Estimated by a model fitted to DFT

crystal, symmetry, system, functional, result
GaAs (gallium arsenide), -, strontium atom occupying a gallium lattice site next to interstitial vanadium, ML-predicted HSE06, binding energy (positive if they attract) (Fermi level at mid-gap) 0.66 eV
wurtzite AlN, P63mc, Be on Al's site next to P on Al's site, surrogate HSE06, E_B (neutral) 3.32 eV